Estimates, from a fitted model

# ML-estimated refraction index; ML-estimated band gap E_g [electron-volts]; ML-estimated Debye θ [K]; ML-estimated volume per atom V₀ [Å³ per atom]; ML-estimated melting point T_m [K]
LiLa3O5 (Pna21, #33) | 2.1 5.33 387 14.51 2100
Li6Ta2CrCuO12 | 2.0 2.07 484 10.00 1400
Al2Si3Fe3S12 | 2.5 1.83 357 19.11 1300
LiIO7H6 | 1.6 4.15 356 9.22 510
Sr2Cs2S3O12 | 1.6 7.24 263 16.77 1100
Ba4V2(Se2O7)3 | 1.9 2.89 277 16.03 1100
N2Li12CuI4O2 | 2.0 2.97 316 15.91 990
Na2CdBr4 | 1.7 4.33 157 29.3 740